Calculated results with some random noise added

formula	case	theory	remark	triple acceptor level (2−/3−) below E_c [eV]
AlN	V_Al–Zn_Al center	approximate DFT-HSE06	Zn_Al–v_Al can rearrange into a lower defect	2.56